crystal; functional; remark; electron barrier from the first layer into the second [eV]
Sr0.5Pb0.5HfO3/AgTaO3 heterojunction, coherently strained to (001)-oriented AgNbO3; an ML model of a dielectric-dependent hybrid + spin-orbit coupling; this method failed a lab check; -1.1
PbTiO3/K0.5Ag0.5Ta0.75Sb0.25O3 heterojunction, coherently strained to (001)-oriented La0.5Y0.5ScO3; an ML model of a dielectric-dependent hybrid + spin-orbit coupling; this method failed a lab check; 0.4
β-Al0.25In0.5Ga1.25O3/β-Al0.75In0.25GaO3 heterojunction, coherently strained to (−201)-oriented β-Al0.75Ga1.25O3; an ML model of a dielectric-dependent hybrid + spin-orbit coupling; this method failed a lab check; 0.6
PbZr0.25Ge0.75O3/AgTaO3 heterojunction, coherently strained to (001)-oriented AgNbO3; an ML model of a dielectric-dependent hybrid + spin-orbit coupling; this method failed a lab check; -0.1